# ML estimates for known or invented materials (not simulated directly)

At the ML-DFT-r2SCAN level, Si₉Ni₅Rh₄ (C2/c) shows a ΔH_f of -0.59 eV/atom.

According to ML-DFT-r2SCAN, the (102) surface of ZrWN2 (P4/mmm) has an electron work function of 3.22 eV.

At the ML-DFT-r2SCAN level, Al₅Li₆Na₅K₄O₁₅ (P-1) shows a modulus of rigidity (G) of 39.9 GPa.

According to ML-DFT-r2SCAN, Ga3InO6 (P-1) has an average linear thermal expansivity at T = 300 K of 5.2 ppm/K.